Estimated by a model fitted to DFT

The Ga-Se pair (GaSn–SeO) in cassiterite (SnO₂) was studied in surrogate HSE (remark: shallow levels aren't counted), where its transition level below conduction band (+3/+1) equals 1.66 eV. Interstitial Fe next to interstitial Mn in monoclinic HfO2 [P21/c] was studied in estimated HSE (remark: shallow levels aren't counted), where its transition level below conduction band (+2/+1) equals 2.59 eV.